* orthorhombic Ac3N11Si6 (No. 59), Co_Si: ML-r2SCAN, against HSE06's band edges defect's deepest level, from the nearer band edge 1.57 eV
* Y2NiPt3 (Cmmm): ML-r2SCAN mean interband ε2 from 800 to 2500 nm 32.8
* BaCaGa4O8 (P-31m): ML-r2SCAN electron density of states mass 0.35 m_e
* trigonal Sn-Cu-Ga compound Sn3CuGa2 (No. 164): ML-r2SCAN plasmonic quality −ε1/ε2 at 633 nm 1.15
* tetragonal K2MgH4 (potassium magnesium hydride) (No. 139), K_i: ML-r2SCAN with HSE06 band edges (remark: further charges may be stable) transition level below conduction band (+1/0) 0.20 eV
* monoclinic LaY15O24 (lanthanum yttrium oxide) (No. 5), at 300 kelvin: ML-r2SCAN isochoric heat capacity 2.23 MJ/(m³ K)
* Sr2Pd4AgP3 (P-4m2): ML-r2SCAN bulk over shear modulus 3.60
* hexagonal Cu11Mn3O30Sb6Sr9 (No. 187): ML-r2SCAN+U isochoric specific heat at 298 K 0.426 J/(g K)
* orthorhombic Sr3AlP3 (strontium aluminum phosphide) (No. 64), Ge_P: ML-r2SCAN+rVV10 with HSE06 band edges (remark: further charges may be stable) transition level below conduction band (0/-1) 0.93 eV
* tetragonal CdSc2O4 (cadmium scandium oxide) (No. 141): ML-r2SCAN+U transverse sound speed 3.34 km/s
* trigonal MgCdSe2 (magnesium cadmium selenide) (No. 156), Al_Mg: ML-r2SCAN+rVV10 with HSE06 band edges (remark: further charges may be stable) transition level below conduction band (+1/0) 0.03 eV
* triclinic Pt-Ag-Ga compound Pt3AgGa (No. 1): ML-r2SCAN interband ε2 (1.5 eV) 27.3